Estimates for ideal, clean interfaces

We ran estimated r2SCAN+rVV10 on tetragonal PaAs2 (001) on top of rutile RuO2 (110) and found that its work of separation W_sep is 2.73 J/m2.

We ran estimated r2SCAN+rVV10 on Pnma CaZrO3(100) on Cmm2 V2MoO8(010) and found that its work of separation W_sep is 1.94 J/m2.

We ran estimated r2SCAN+rVV10 on tetragonal Ni3P (110) on top of β-W (110) and found that its work of separation W_sep is 4.44 J/m2.

When hexagonal ZrB2 (10-11) on top of rock-salt InTe (111) is calculated with estimated r2SCAN+rVV10, the work of separation W_sep is 1.38 J/m2.

When fcc Au (111) on top of tetragonal BaTe3 (001) is calculated with estimated r2SCAN+rVV10 (remark: this method failed a lab check: work of separation), the work of separation W_sep is 0.92 J/m2.

When a film of Ni (111) on Sn-terminated 211 MAX-type Ti2SnC (0001) is calculated with estimated r2SCAN+rVV10 (remark: this method has passed no lab check, and failed one on pairs that react), the work of separation W_sep is 3.44 J/m2.

We ran estimated r2SCAN+rVV10 on a film of Y (0001) on monoclinic tungsten trioxide-type WO3 (010) (remark: this method failed a lab check: a work of adhesion's change between two substrates) and found that its work of separation W_sep is 3.84 J/m2.

We ran estimated r2SCAN+rVV10 on P42/mnm GeO2(100) on Fm-3m NaI(100) and found that its work of separation W_sep is 0.36 J/m2.

We ran estimated r2SCAN+rVV10 on tetragonal BaHI (001) on top of orthorhombic GeSe (100) and found that its work of separation W_sep is 0.2 J/m2.

We ran estimated r2SCAN+rVV10 on hexagonal BaAg5 (0001) on top of hexagonal Pr (0001) and found that its work of separation W_sep is 1.95 J/m2.

We ran estimated r2SCAN+rVV10 on B20 PdGa (110) on top of cubic Na2Se (110) (remark: this method failed a lab check: work of separation) and found that its work of separation W_sep is 0.99 J/m2.

We ran estimated r2SCAN+rVV10 on P-62m TaN(10-11) on Pm-3m LaZn(110) and found that its work of separation W_sep is 2.71 J/m2.

We ran estimated r2SCAN+rVV10 on hexagonal Ta2AlC (0001) on top of orthorhombic Ru5Si3 (100) and found that its work of separation W_sep is 5.57 J/m2.

When orthorhombic HfSi (210) on top of B2 HoMg (100) is calculated with estimated r2SCAN+rVV10, the work of separation W_sep is 2.48 J/m2.

When η′-Cu6Sn5 (100) on top of cubic Y2Ti2O7 (110) is calculated with estimated r2SCAN+rVV10 (remark: this method failed a lab check: work of separation), the work of separation W_sep is 0.72 J/m2.

When cubic YSe (100) on top of fluorite-type HgF2 (110) is calculated with estimated r2SCAN+rVV10 (remark: this method failed a lab check: work of separation), the work of separation W_sep is 4.77 J/m2.